# Learned estimates of DFT results for materials that may not exist (not simulated directly)

Calculations on a (10-1)-oriented F6GaLiNa2 surface (P21/c) (from the bulk band edges) with ML-r²SCAN yield an ionization potential of 9.54 eV.

Calculations on As2O2Sr2Te3 (C2/m) with ML-HSE yield an electronic permittivity of 13.2.

With ML-r2SCAN with HSE06 band edges, we obtain for the point defect F_S in MgS4Zn3 (P-43m) (under the most favorable growth conditions for the defect) (remark: further charges may be stable) a formation energy with Fermi level in mid gap of 1.32 eV.

Calculations on Bi2Sb4TeO12 (R-3) with ML-HSE yield an estimated band gap of 3.34 eV.

Calculations on SmNi2Si2 (I4/mmm) with ML-r²SCAN yield a shear modulus of 78 GPa.

Calculations on a (100)-oriented B3La2Ni5 surface (P4/mbm) with ML-r²SCAN yield a surface energy of 1.45 J/m2.

With ML-r2SCAN+rVV10, we obtain for NaGeSbBr6 (P312) an estimated band gap of 2.47 eV.

Calculations on amorphous Ti0.87Hf0.13O2 with ML-r2SCAN with HSE06's shift (remark: a learned potential made the glass; this method failed a lab check) yield an estimated Tauc gap of 4.04 eV.

Calculations on CaI2(0001) (P-3m1) on top of YTaO4(001) (P2/c) with ML-r2SCAN+rVV10 with HSE06 band edges yield a valence offset (film less substrate) of 1.62 eV.

Calculations on Au2Ba2BiCoO8 (P4/mmm) with ML-r²SCAN yield a bulk modulus of 115 GPa.

Calculations on HfN2Sr (R-3m) with ML-r2SCANh (remark: without LO-TO splitting) yield a highest zone-center phonon of 615 cm-1.

With ML-r2SCAN, quasi-harmonic to first order, we obtain for NiO6PSi (Cm) a mean linear thermal expansion at 300 K by r2SCAN of 5.6 10⁻⁶/K.

With ML-r2SCAN with HSE06 band edges, we obtain for Na on α-Ga2O3(0001) (remark: this method failed a lab check) an electron barrier of 0.31 eV.

Calculations on a V3Pd contact to CdZnTe2(110) with ML-r2SCAN with HSE06 band edges (remark: this method failed a lab check) yield an electron barrier of 0.45 eV.

With ML-r²SCAN, we obtain for CoSbSe3 (R-3) a bulk modulus of 28.0 GPa.

With ML-r2SCAN with HSE06 band edges, we obtain for ScAg4 on AlGaN2(10-10) (remark: this method failed a lab check) an electron barrier of 1.49 eV.

Calculations on the (114) surface of Bi2Sb2SSe5 (P21/m) with ML-r2SCAN+rVV10 yield a surface energy of 0.32 J/m2.

With ML-r2SCAN+rVV10, we obtain for NaP2S6Sc (Fdd2) (remark: without LO-TO splitting) a highest zone-center phonon of 616 cm-1.

With ML-r²SCAN, we obtain for Ag3Sb3F16 (Cc) an electronic permittivity by r2SCAN of 2.59.

With ML-r2SCAN+rVV10, we obtain for K(110) on TiAl-ended Ti3AlC(001) (antiperovskite structure) (remark: this method failed a lab check) a work of separation of 0.73 J/m².

With ML-r2SCAN+rVV10, we obtain for BrClHg2S (C2/m) an electron effective mass of 0.31 m_e.

Calculations on Fm-3m Cu(100) on Pmc21 AlGaN2(100) [wurtzite (11-20)], fit 2 with ML-r2SCAN+rVV10 (remark: this method failed a lab check) yield a work of separation of 1.96 J/m².

With ML-r2SCAN+rVV10, we obtain for the (001) surface of Sr3Y6SnO13 (C2/m) an ionization potential of 4.15 eV.

With ML-r²SCAN, we obtain for Co6GaZn2 (Pmmm) an estimated band gap of 0.00 eV.

With ML-DD-RSH-CAM, we obtain for vanadium on the copper site in BeCuGaSe3 (Cm) (remark: further charges may be stable) a transition level above valence band (+1/0) of 2.13 eV.

Calculations on Rb3Fe2Cl8 (C2/m) with ML-r2SCAN+U+rVV10 yield a plasma frequency of 0.45 eV.

Calculations on the point defect In_O in Ca4O16RuSe3 (Cmcm) with ML-r2SCAN with HSE06 band edges (remark: further charges may be stable) yield a transition level above valence band (0/-1) of 2.48 eV.

Calculations on the point defect Ag_Ca in AgAsCa4Se2 (I4/mmm) with ML-DD-RSH-CAM (remark: further charges may be stable) yield a transition level above valence band (0/-1) of 0.20 eV.

Calculations on Ag2NpO5 (Cc) with ML-r²SCAN yield an electron effective mass of 4.1 m_e.

With ML-r²SCAN, we obtain for As2BaO7Zn (P-1) an electron effective mass of 0.44 m_e.

With ML-r²SCAN, we obtain for BiClF3Rb (Pbca) a formation energy of -2.51 eV/atom.

Calculations on the Ta(110)/LaAlO3(10−10) (rhombohedral perovskite structure) interface with ML-r2SCAN+rVV10 (remark: this method failed a lab check) yield a work of separation of 1.84 J/m².